# Surrogate-model predictions for known or invented materials

Q: What does ML-r2SCAN give for PdLiRuF6 (P312, #149)?
A: The energy of the next same-spin conduction band above the lowest conduction band is 0.17 eV.

Q: What does ML-r2SCAN give for La3MnAlS7 (P63, #173)?
A: The energy of the next same-spin conduction band above the lowest conduction band is 0.00 eV.

Q: What does ML-r2SCAN+U give for TlFeS3 (R3m, #160)?
A: The energy of the next same-spin conduction band above the lowest conduction band is 0.08 eV.

Task: estimate the ML-r2SCAN+U result for SrSnVN5 (C2/c, #15).
Answer: energy of the next same-spin conduction band above the lowest conduction band 0.12 eV

Task: estimate the ML-r2SCAN result for EuVO4 (I41/amd).
Answer: energy of the next same-spin conduction band above the lowest conduction band 0.21 eV

Task: estimate the ML-r2SCAN result for LaYCu2O4 (P-3m1, #164).
Answer: energy of the next same-spin conduction band above the lowest conduction band 0.12 eV

Task: estimate the ML-r2SCAN result for K3NaLi12Mo2O16 (P-1).
Answer: energy of the next same-spin conduction band above the lowest conduction band 0.03 eV

Q: What does ML-r2SCAN give for Gd(SeO3)F (P21/m)?
A: The energy of the next same-spin conduction band above the lowest conduction band is 0.03 eV.

Q: What does ML-r2SCAN give for La4Mg2Cr2In2HgS15 (P-1, #2)?
A: The energy of the next same-spin conduction band above the lowest conduction band is 0.03 eV.

Q: What does ML-r2SCAN+rVV10 give for CuRe2(NH3)4O8 (P-1, #2)?
A: The energy of the next same-spin conduction band above the lowest conduction band is 0.33 eV.

Task: estimate the ML-r2SCAN+U result for Mo6H4Pt3O9 (Cm, #8).
Answer: energy of the next same-spin conduction band above the lowest conduction band 0.13 eV

Q: What does ML-r2SCAN+rVV10 give for PdCeO2Br2 (P4mm, #99)?
A: The energy of the next same-spin conduction band above the lowest conduction band is 0.02 eV.